Output of a DFT surrogate for materials that may not exist:

ML-r²SCAN run on BaCaTi2O6 (I4mm) finished: ab-plane effective electron mass = 0.53 m₀
ML-r²SCAN run on francium calcium hydride Fr2CaH4 (No. 142) finished: ab-plane effective electron mass = 0.51 m₀